These calculated values have been blurred a little, so none is exact

[approximate HSE06] alpha-Al2O3 (R-3c), F on O's site next to Ti on Al's site: association energy (energy cost of separating the pair) for neutral defects = 2.39 eV
[approximate HSE06] MgO (Fm-3m), Li on Mg's site next to a vacancy of O: association energy (energy cost of separating the pair) for (Li_{Mg}–V_{O})^1+ from Li_{Mg}^1- + V_{O}^2+ = 0.79 eV